{"compound": "Cs4NaTl3Se4", "space_group": "P21/c", "method": "ML-r2SCAN+rVV10", "mass density [g/cm^3]": 5.50}
{"compound": "Y3CuSiS7", "space_group": "P63", "method": "ML-r²SCAN", "ZPVE [meV atom⁻¹]": 42.5}
{"compound": "CdCoHgP3Ru2", "space_group": "P1", "method": "ML-r²SCAN", "Im ε_inter at ħω = 1 eV": 21.9}
{"compound": "LiBaSb", "space_group": "P63/mmc", "method": "ML-r2SCAN+rVV10", "vibrational contribution to the free energy at 50 K [meV atom⁻¹]": 26.8}